Neural-network predictions for materials that may not exist:

With ML-r2SCAN+U, we obtain for tetragonal Ba$_{2}$CoF$_{6}$ in I4/mmm a minimum lattice thermal conductivity of 0.84 W/(m K).

With ML-DFT-r2SCAN, we obtain for Ti2Si8Pt5Au5 in P4/mmm an intensity reflection coefficient at 550 nm of 52.5 %.

Calculations on monoclinic ordered Ba$_{2}$In$_{1.5}$Ga$_{1.5}$Cu in C2/m with ML-DFT-r2SCAN yield an unscreened free-carrier plasma energy ħω_p of 2.77 eV.

Calculations on MgSO4 in Pbcn with ML-DFT-r2SCAN yield a gap to the next-higher conduction band of 1.13 eV.

With ML-DFT-r2SCAN, we obtain for Mg5MnCu4Sn2Rh4 in C2/m a resistivity–mean free path product (ρλ) of 19.0 ×10⁻¹⁶ Ω m².

With ML-DFT-HSE06, we obtain for monoclinic Rb$_{3}$K$_{2}$TlI$_{6}$ in C2/m an estimated band gap with SOC of 3.98 eV.

Calculations on K2Cu2GeS4 in P2/c with ML-DFT-r2SCAN yield a minimum lattice thermal conductivity of 0.608 W/(m K).

Calculations on Rh3AuAl4 in P4/mmm with ML-DFT-r2SCAN yield a stiffness matrix element C$_{66}$ of 95.3 GPa.